Predictions of a model fitted to DFT for known or invented materials (not calculations):

BL GeOH3F3 / ML-r²SCAN+rVV10 (remark: this method failed a lab check) / interfacial work of separation 0.447 J/m2
bilayer NiSc2Te4 / ML-r²SCAN+rVV10 (remark: this method failed a lab check) / interfacial work of separation 0.340 J/m2
BL InBi2Te4Cl / ML-r²SCAN+rVV10 (remark: this method failed a lab check) / interfacial work of separation 0.286 J/m2
BL LaTe / ML-r²SCAN+rVV10 (remark: this method failed a lab check) / interfacial work of separation 0.353 J/m2
BL FeCoSe4 / ML-r²SCAN+rVV10 (remark: this method failed a lab check) / interfacial work of separation 0.567 J/m2
BL Cr3Te4 / ML-r²SCAN+rVV10 (remark: this method failed a lab check) / interfacial work of separation 0.390 J/m2
BL AlI2 / ML-r²SCAN+rVV10 (remark: this method failed a lab check) / interfacial work of separation 0.162 J/m2
bilayer PbF4 / ML-r²SCAN+rVV10 (remark: this method failed a lab check) / interfacial work of separation 0.437 J/m2
BL LiTeI / ML-r²SCAN+rVV10 (remark: this method failed a lab check) / interfacial work of separation 0.254 J/m2
bilayer Pb2I2Te5 / ML-r²SCAN+rVV10 (remark: this method failed a lab check) / interfacial work of separation 0.289 J/m2
bilayer VNi2S3 / ML-r²SCAN+rVV10 (remark: this method failed a lab check) / interfacial work of separation 0.367 J/m2
BL CuSi6Cl6H4O2 / ML-r²SCAN+rVV10 (remark: this method failed a lab check) / interfacial work of separation 0.184 J/m2